Estimates, from a fitted model

For each compound: ML-estimated zero-frequency dielectric constant; ML-estimated bulk modulus [gigapascals]; ML-estimated thermal conductivity [W/(m K)]
PbTi0.52Sn0.48O3 is 799 112 2.38
Sr0.75Ca0.25Mg2P2 is 14 56 4.08
Ba4GdB3O10 is 12 82 1.52
Sr5V2Ta2O15 is 19 92 1.59
Sr2GdNbO6 is 32 140 2.25
PF3 is 5.1 5.1 1.72